Surrogate-model predictions

ML-HSE06 run on monoclinic HfO2, N atom at an interstitial site beside a F interstitial finished: energy released by the reaction F_i(-1) + N_i(-3) → F_i–N_i(-4) = -0.1 eV
ML-r2SCAN run on 3C-SiC, +2 state of Ca interstitial finished: migration barrier = 2.03 eV